Estimated by a model fitted to DFT

surrogate r2SCAN+rVV10 gives a SrPd2 (111) (Fd-3m)/Nb2AlC (0001) (P63/mmc) stack a work of separation of 2.78 J/m2. surrogate r2SCAN+rVV10 gives Fm-3m Ag(110) on I4/mcm Co2B(110) a work of separation of 2.78 J/m2. surrogate r2SCAN+rVV10 gives Pm-3m YPt3(100) on I-42m Cu2CdSnTe4(001) (remark: this method failed a lab check: work of separation) a work of separation of 2.12 J/m2. surrogate r2SCAN+rVV10 predicts that a Co (10-11) (P63/mmc)/MgCN2 (11-20) (R-3m) stack (remark: this method failed a lab check: work of separation) has a work of separation of 0.98 J/m2. surrogate r2SCAN+rVV10 gives a W5Si3 (100) (I4/mcm)/MgCu2 (100) (Fd-3m) stack a work of separation of 3.35 J/m2. surrogate r2SCAN+rVV10 gives Fm-3m NbN(100) on I4/mmm OsAl2(001) (remark: this method failed a lab check: work of separation) a work of separation of 3.78 J/m2. surrogate r2SCAN+rVV10 predicts that a RbLuS2 (0001) (R-3m)/NaInS2 (10-11) (R-3m) stack has a work of separation of 0.86 J/m2. surrogate r2SCAN+rVV10 predicts that a ZrTe5 (010) (Cmcm)/Sn (110) (I41/amd) stack has a work of separation of 0.36 J/m2.